# Learned estimates of DFT results for materials that may not exist (not calculations)

1. Cd5Zn(OH)S5I (Pm): ML-HSE06+D3 net magnetization 0.000 μB per atom